KBiMo2O8 (space group P-3m1) by ML-DFT (r2SCAN) => effective hole mass parallel to the ab plane 2.63 m0
K2SnGeP2 (space group P3m1) by ML-r2SCAN+rVV10 => effective hole mass parallel to the ab plane 1.23 m0
tetragonal GaCu<sub>2</sub>ScSe<sub>4</sub> (space group I-42m) by ML-r2SCAN+rVV10 => effective hole mass parallel to the ab plane 1.59 m0
K2ReCl5F (space group I4mm) by ML-r2SCAN+rVV10 => effective hole mass parallel to the ab plane 2.88 m0
CsPaN2 (space group R-3m) by ML-r2SCAN+rVV10 => effective hole mass parallel to the ab plane 0.85 m0
tetragonal YTl<sub>9</sub>Te<sub>6</sub> (space group I4/m) by ML-r2SCAN+rVV10 => effective hole mass parallel to the ab plane 0.36 m0
rhombohedral HAsO<sub>3</sub> (space group R-3) by ML-DFT (r2SCAN) => effective hole mass parallel to the ab plane 8.4 m0
rhombohedral YHICl (space group R3m) by ML-r2SCAN+rVV10 => effective hole mass parallel to the ab plane 1.00 m0
rhombohedral Zr<sub>6</sub>Ca<sub>13</sub>O<sub>18</sub> (space group R-3) by ML-DFT (r2SCAN) => effective hole mass parallel to the ab plane 2.19 m0
Li2CaSnS4 (space group I-42m) by ML-DFT (r2SCAN) => effective hole mass parallel to the ab plane 0.92 m0
trigonal CsInMnF<sub>6</sub> (space group P-31c) by ML-r2SCAN+U => effective hole mass parallel to the ab plane 18.7 m0
RbPuF6 (space group R-3) by ML-DFT (r2SCAN) => effective hole mass parallel to the ab plane 36 m0